About these data: all values are estimated by a machine-learned model of the named method and are neither calculated nor measured. Some random noise has been added.

Q: What is the estimated HSE06 complex binding energy (sum of the two neutral formation energies minus that of the neutral pair) for H substituting for O adjacent to P on the O sublattice in HfO2 (Pca21)? A: 0.4 eV.
Method: estimated HSE06; property: binding energy (cost of moving the two defects far apart, all species neutral); structure: the nearest-neighbour pair of the S interstitial and the Hf-on-N substitution in Si2N2O; value: 3.72 eV.
For reference, the estimated HSE06 neutral-pair binding energy for a complex of one H atom in an interstitial position and Cu on the Si sublattice at nearest-neighbour separation in silicon is 1.9 eV.
The value we adopt for the estimated HSE06 pair dissociation energy (energy needed to split the neutral pair into isolated neutral defects) of the 1NN complex of the Co interstitial with one H atom in place of a host Si atom in Si is 3.21 eV.
In this work, the bulk-to-interface segregation energy for the HfIr3 (relaxed from COD 1522740)/Si(111) interface with Hf at an interstitial site (remark: an idealized interface) at the estimated r2SCAN level is -2.93 eV.
The interstitial binding energy (relative to the existing neutral cluster and a distant neutral interstitial, positive if bound) for the defect in silicon made by adding interstitial Ag to a vacant site bordered by four Te in substitutional positions, according to estimated HSE06, is 1.2 eV.
For a system consisting of Sc at a site normally held by Si in the first coordination shell of interstitial Mn in 3C-SiC, the estimated HSE06 complex binding energy (sum of the two neutral formation energies minus that of the neutral pair) is about 2.2 eV.
As for Ga(010) on Al2O3(01-12) (corundum structure) with a sheet density of 4.1e14 Al atoms per cm² between them (remark: this method failed a lab check: a work of adhesion's change between two substrates), the relaxed film-substrate work of separation with estimated r2SCAN+rVV10 comes out at 1.1 J/m².
The estimated HSE06 functional places the pair binding strength (energy by which the neutral pair lies below its separate neutral constituents) for the Nb_i defect with Sn substituting for Ge as its nearest neighbour in germanium at 0.3 eV.
For a single Cu atom replacing La and the Cr_i defect side by side in rhombohedral LaAlO3, the pair stabilization energy (energy saved by combining two neutral defects into a neutral complex) expected from estimated HSE06 is 6.9 eV.
Using estimated r2SCAN, we find that the dopant segregation energy (best interface site relative to the semiconductor interior, negative if the interface is preferred) for an extra Ti atom between lattice sites at the interface that Si(111) forms with CaGe2 (remark: an idealized interface) is -0.1 eV.
If estimated r2SCAN+rVV10 is used for an overlayer of Sn(100) on C54-type TiSi2(001) with 2.6 atoms/nm² of Cr at the buried interface (remark: this method has passed no lab check, and failed one on pairs that react), the resulting relaxed film-substrate work of separation is 1.85 J/m2.
